ZrMnCu2S4 (space group No. 121) by ML-r2SCAN with spin–orbit coupling -> r2SCAN gap with SOC 1.4 eV